an ML model of the study of adsorption in HSE06+D4 (starting from r2SCAN's structures) gives a (010)-oriented surface of triclinic AgMo₃S₄ (P1̄) an energy of adsorption of OH from the D4-corrected HSE06 hybrid functional of 0.30 eV.
ML-r²SCAN predicts that the interchange of one Ca atom and one Ru atom in monoclinic Ca₄Ru₂O₉ (P2₁/c) (charge: 0) has a formation energy of a close antisite pair of 2.87 eV.
ML-r2SCAN+rVV10 predicts that a (001)-oriented surface of orthorhombic SnGe₃Ru₄Se₄ (Pmn2₁) has a surface formation energy of 1.26 J m⁻².
ML-r2SCAN+rVV10 gives a neutral N-site vacancy in rhombohedral ScTiN₂ (R3̄m) (N-rich) a ΔEf of 3.91 eV.
ML-r2SCAN+rVV10 predicts that rhombohedral Hg₂SCl₂ (R3̄m) has a conduction-band effective mass of 0.33 mₑ.
ML-r2SCAN+rVV10 with HSE06 band edges predicts that single-layer BiOBr in contact with Au(110) (remark: this method failed a lab check) has an n-type Schottky barrier height of -0.28 eV.
ML-r²SCAN predicts that orthorhombic BeB₆O (Cmce) has a formation energy per atom of -0.65 eV/atom.
ML-r2SCAN+rVV10 gives bilayer GeAsTe (remark: this method failed a lab check) a separation work of 0.292 J m⁻².
ML-HSE06+D3 gives tetragonal CuPdSi₂N₄ (I4̄2m) (remark: without LO-TO splitting) a highest optical phonon frequency at Γ of 989 cm^-1.
ML-DD-RSH-CAM predicts that a substitutional As impurity at the O site in α-MgSO₄ (remark: further charges may be stable) has a (0/-) level relative to the valence band maximum of 6.57 eV.
ML-r2SCAN+rVV10 predicts that rhombohedral Ga₄Ge₃SiSe₄ (R3c) has a κL (avg., isotopically pure, 300 K, r2SCAN-BTE) of 13.2 W/m·K.
ML-r²SCAN gives a (112̄1)-oriented surface of hexagonal Mg₆CoIn₂ (P6̄2m) a surface formation energy of 0.80 J m⁻².
ML-r2SCAN+rVV10 with HSE06 band edges predicts that Br on S's site in BaS3 (P-421m) (in the growth that favours it most) (remark: further charges may be stable) has a formation energy with the Fermi level at midgap of 1.19 eV.
ML-r²SCAN predicts that a (010)-oriented surface of orthorhombic CuO₂ (Pnnm) has a surface formation energy of 0.48 J m⁻².
ML-HSE06 gives a (010)-oriented surface of monoclinic CdY₂SrO₅ (Cm) (from the bulk band edges) an E_vac − E_VBM of 5.53 eV.
ML-r2SCAN+rVV10 with HSE06 band edges gives single-layer MoSi₂N₄ in contact with NbC(100) (remark: this method failed a lab check) an n-type Schottky barrier height of 0.05 eV.
ML-r2SCAN+rVV10 predicts that amorphous Ge42Se30Te28 (remark: a learned potential made the glass) has a formation energy E_f of -0.05 eV/atom.
ML-r2SCANh gives orthorhombic Sr₃V₂O₈ (F222) (remark: without LO-TO splitting) a highest optical phonon frequency at Γ of 908 cm^-1.
ML-r²SCAN predicts that Ru2GePd (P4/mmm) has a bulk modulus of 243 GPa.
ML-r2SCAN+rVV10 with HSE06 band edges gives a Bi₂O₃(010)/ferroelectric orthorhombic ZrO₂(100) junction a barrier height for holes going from Bi₂O₃ to ZrO₂ of 1.33 eV.
ML-r2SCAN+rVV10 with HSE06 band edges gives TiN(001) on MgAl2O4(001) (spinel structure) an n-type Schottky barrier height of 2.08 eV.
ML-r2SCAN+rVV10 with HSE06 band edges predicts that Pnma Co2Si(001) on P63/mmc MgMoN2(10-12) (remark: this method failed a lab check) has an n-type Schottky barrier height of 1.21 eV.
ML-r²SCAN predicts that the interchange of one Al atom and one Ge atom in hexagonal V₄AlGeC₂ (P6̄m2) (charge: 0) has a formation energy of a close antisite pair of 0.04 eV.
ML-r2SCAN+rVV10 gives SiGeZnInOx glass (Si:Ge:Zn:In = 33:32:25:10) (remark: a learned potential made the glass) a dens. of 3.98 g cm⁻³.